Surrogate-model predictions

ferroelectric orthorhombic HfO₂, Be–Zr complex (Be_{Hf}–Zr_{Hf}) / ML-estimated HSE06 / complex binding energy (neutral defects, positive = bound) 0.19 eV
4H-SiC, Mg–Se complex (Mg_{Si}–Se_{C}) / estimated HSE06 / complex binding energy (Mg_{Si}′′ + Se_{C}•• ⇌ (Mg_{Si}-Se_{C})×, positive = bound) 2.67 eV
anatase (TiO₂), Mg–Re complex (Mg_{Ti}–Re_{Ti}) / ML-estimated HSE06 (remark: shallow levels aren't counted) / (0/−) charge transition level above the VBM 3.3 eV
Co (P6₃/mmc, no. 194), Co-vacancy-assisted migration of Co-site S, hcp / estimated r2SCAN / migration barrier 0.82 eV
La2O3 (P-3m1), Au migration by the interstitial mechanism, hexagonal, charge +3 / ML-estimated r2SCAN / migration barrier 1.4 eV
HfZrO4 (Pc), Ga on O's site next to interstitial H, an ordered alloy / surrogate HSE06 / complex binding energy (Ga_{O}• + Hᵢ• ⇌ (Ga_{O}-Hᵢ)••, positive = bound) 0.44 eV
fluorite CaF₂, B–B complex (B_{Ca}–B_{Ca}) / estimated HSE06 / complex binding energy (B_{Ca}• + B_{Ca}• ⇌ (B_{Ca}-B_{Ca})••, positive = bound) 0.57 eV
zinc-blende GaP (F4̄3m, no. 216), Cu–Li complex (Cuᵢ–Liᵢ) / ML-predicted HSE06 (remark: shallow levels aren't counted) / (2+/0) charge transition level above the VBM 1.47 eV
β-Si3N4 (P63/m), C on N's site next to interstitial Na / surrogate HSE06 (remark: shallow levels aren't counted) / (+/0) charge transition level above the VBM 1.2 eV
Si₂N₂O (Cmc2₁, no. 36), Ni–Cl complex (Ni_{Si}–Clᵢ) / estimated HSE06 / complex binding energy (Ni_{Si}′ + Clᵢ• ⇌ (Ni_{Si}-Clᵢ)×, positive = bound) 1.92 eV
bixbyite In₂O₃, Zn–vacancy complex (Zn_{In}–V_{In}) / ML-predicted HSE06 (remark: shallow levels aren't counted) / (+/0) charge transition level below the CBM 1.57 eV
alpha-quartz GeO₂, In–Sn complex (In_{Ge}–Sn_{Ge}) / ML-HSE06 / complex binding energy (EF at the CBM, positive = bound) -0.1 eV
alpha-SnO (P4/nmm, no. 129), As–N complex (As_{Sn}–N_{O}) / estimated HSE06 / complex binding energy (EF at the CBM, positive = bound) 0.31 eV
α-Al2O3 (R-3c), La on Al's site next to W on Al's site / ML-estimated HSE06 / complex binding energy (La_{Al}× + W_{Al}′′ ⇌ (La_{Al}-W_{Al})′′, positive = bound) 0.61 eV
InGaZnO₄ (P2/m, no. 10), Si–vacancy complex (Si_{Ga}–V_{Zn}), an ordered alloy / surrogate HSE06 / complex binding energy (Si_{Ga}• + V_{Zn}• ⇌ (Si_{Ga}-V_{Zn})••, positive = bound) -0.04 eV
zinc-blende GaSb, Nb–P complex (Nb_{Ga}–P_{Ga}) / ML-predicted HSE06 (remark: shallow levels aren't counted) / (2+/0) charge transition level above the VBM 0.4 eV